Task: estimate the ML-r²SCAN result for a (011) slab of BiOsRh (space group Amm2).
Answer: surface energy 0.9 J/m2

Q: What does ML-HSE06 give for Ag2Br12GeNa2Sn (space group P21/m)?
A: The predicted band gap is 1.5 eV.

Task: estimate the ML-r²SCAN+rVV10 result for P-31c Ti3O(10-10) on Fm-3m SnF3(100) (remark: this method failed a lab check).
Answer: work of separation 3.6 J/m²

Q: What does ML-r²SCAN+rVV10 give for amorphous Si72La28 oxide (remark: a learned potential made the glass)?
A: The formation energy is -3.2 eV/atom.

Q: What does ML-r²SCAN give for Ca2GeO3 (space group R-3m)?
A: The static permittivity is 16.

Q: What does ML-r²SCAN give for a (113) slab of AlHf7Mo2N13 (space group P-4m2)?
A: The work function is 3.7 eV.

Task: estimate the ML-r²SCAN+U result for AgFeTe7V2 (space group P-1) (remark: without LO-TO splitting).
Answer: top optical phonon 260 cm-1

Task: estimate the ML-r²SCAN+rVV10 result for O6Se2Te (space group P21).
Answer: hole mass 1.7 m_e

Q: What does ML-r²SCAN+rVV10 with HSE06 band edges give for the Au(111) (Fm-3m)/InGaN2(100) (Pmc21) [wurtzite (11-20)] interface (remark: this method failed a lab check)?
A: The electron barrier is 0.4 eV.

Task: estimate the ML-HSE06 result for amorphous Rh94Y6 oxide (remark: a learned potential made the glass).
Answer: predicted gap with tail states 3.5 eV

Q: What does ML-r²SCAN+rVV10 with HSE06 band edges give for In2O3(110) (Ia-3) on a PbTiO3(110) (Pm-3m) substrate?
A: The valence offset (film less substrate) is -1.3 eV.

Q: What does ML-r²SCAN give for amorphous Sr53Si47 oxynitride with 17% N (remark: a learned potential made the glass)?
A: The formation energy is -2.8 eV/atom.